Calculated results with some random noise added

approximate HSE06 predicts that a vacancy of O next to a vacancy of O in rhombohedral LaAlO3 (R-3c) has a binding energy (energy cost of separating the pair) for V_O⁺ + V_O⁺ -> (V_O-V_O)²⁺ of -0.27 eV.
approximate HSE06 predicts that a defect pair of a substitutional phosphorus impurity at the carbon site and a substitutional boron impurity at the carbon site in 4H-silicon carbide has a binding energy (energy cost of separating the pair) for B_C⁻ + P_C⁺ -> (B_C-P_C)⁰ of 0.59 eV.